Machine-learning estimates

[ML-r²SCAN+rVV10 and r²SCAN] BaCa₃Sb₂O (I4mm): maximum squared thickness-shear coupling factor = 4.5 %
[ML-r²SCAN+rVV10] Cu₃PaSc₂S₆ (C2/m): saturation magnetic polarisation Js = 0.039 T
[ML-r2SCAN] SiPt₅Sb (P4/mmm): absorption cross section per unit volume of a small sphere in water from 700 to 1350 nm = 3.53 μm²/μm³
[ML-r²SCAN+rVV10] KO₃ (P2₁/c): bulk/shear modulus ratio = 2.11
[ML-r²SCAN+U] Mn₂Ni₄Ag₂P₁₅O₄₈ (Cmce): energy separation to the next valence band of the same spin = 0.001 eV
[ML-r2SCAN] La₃IrIn₅ (P-62m): ωp,max = 2.73 eV
[ML-r²SCAN + SOC] K2AlGaCl6 (R-3): hole-band spin splitting = 0.00 meV
[ML-r²SCAN with HSE06 band edges] SiC (P6₃mc), N(C) defect, in the growth environment that most promotes this defect (remark: further charges may be stable): E_f(q = +1, EF = E_VBM) = -1.30 eV
[ML-r2SCAN] NiSnSe₂O₈ (P2₁/c): E_ZPE = 71.9 meV per atom
[ML-r²SCAN+rVV10] Lu₃Te₄ (C2/m): crystallographic density Dx = 7.94 g/cm^3
[ML-r2SCAN] BiNbO (P2₁3): luminous transmittance T_lum for a 10 nm thin film = 24.5 %
[ML-r²SCAN shifted to the HSE06 gap] H4SrCaGe2O8 (Pbcm): optical anisotropy Δn (589 nm) = 0.0199
[ML-r2SCAN] NH₄HF₂ (Pmna): maximum phonon gap = 1198 cm⁻¹
[ML-r2SCAN] ErCuSb₂ (P4/nmm): reflectance at the local minimum of the reflection spectrum = 45.9 %
[ML-r2SCAN] Ta3Mn4Ga (P4/mmm): intensity reflection coefficient at 550 nm = 55.3 %
[ML-r2SCAN] YPdCu₂Se (Imm2): V/N = 17.8 Å³/atom
[ML-r²SCAN+rVV10] Li8ZnCdP4 (Fdd2), at 300 K: percentage of κ_lat carried by phonon coherences = 27.3
[ML-r2SCAN] Si₃Sn₆Sb₂AsRh₁₂ (Pm): mean imaginary part of the interband dielectric function from 800 to 2500 nm = 22.8
[ML-r2SCAN] Zr₂InGe₄MoRh₂ (P3m1): N(EF) = 0.407 per eV per atom
[ML-r2SCAN] ScRu₂As (Cmcm): elastic stiffness C11 = 269 GPa
[ML-r2SCAN] Ni₃Cd (Pm-3m): ε2 at 2 eV excluding the intraband (Drude) term = 15.7
[ML-r²SCAN+rVV10] Ba2TaAs3 (Cmce): predicted minimum vertical gap between the valence and conduction bands = 0.49 eV
[ML-r²SCAN+U] Fe₃H₉Se₂O₁₅ (P1): predicted minimum vertical gap between the valence and conduction bands = 2.45 eV
[ML-r2SCAN] Ta₂MnAl₃ (R-3m): crystallographic density Dx = 9.04 g/cm^3
[ML-r2SCAN] Ca₂RhGe₂ (I4/mmm): bulk modulus under hydrostatic loading = 65 GPa
[ML-r²SCAN and HSE06] PtMoF6 (P-1): total infrared intensity = 2776 km/mol
[ML-r²SCAN+rVV10] amorphous Ge55Sb18Se27 (remark: a learned potential made the glass): average coordination number = 3.3
[ML-r2SCAN] Sc₂PdAl₄Ge₂ (I4/mmm): elastic stiffness C12 = 60 GPa
[ML-r2SCAN] B₂PdPtO₆ (C2/m): predicted V(∂Eg^dir/∂V) = -1.42 eV
[ML-r²SCAN+U] CuZnO₂ (Pna2₁), temperature: 300 K: lattice thermal conductivity including grain-boundary scattering (100 nm grains) = 5.7 W m⁻¹ K⁻¹
[ML-r²SCAN+rVV10] YbCuAg₂ (Cmcm): energy advantage of parallel spin alignment over the best alternative arrangement = -1 meV per magnetic atom
[ML-r²SCAN and HSE06] Hg3Nb2O8 (P-1): phonon contribution to the static permittivity = 12.4